At the ML-r²SCAN+rVV10 level, Mg-H-N glass (16 at.% H and 15 at.% N, balance Mg, ρ = 2.498 g/cm³) (remark: a learned potential made the glass) shows an average bond length of 2.388 Å.